Estimated by a model fitted to DFT

## monoclinic HfO2, Fe-on-Hf substitution as a nearest neighbour of one W atom in place of a host Hf atom
ML-HSE06 results
remark: shallow levels aren't counted
+2/+1 charge-state transition energy above the VBM: 0.68 eV

## C (Fd-3m), N occupying one C site paired with Co at a site normally held by C at nearest-neighbour distance
ML-predicted HSE06 results
binding energy evaluated at the conduction band's bottom: 2.15 eV

## wurtzite GaN, interstitial cobalt beside titanium in place of one gallium atom
ML-predicted HSE06 results
remark: shallow levels aren't counted
+1/0 level relative to the VBM: 3.16 eV

## wurtzite zinc(II) oxide, zinc interstitial adjacent to vanadium in an interstitial position
estimated HSE06 results
remark: shallow levels aren't counted
transition level above valence band (+5/+4): 0.57 eV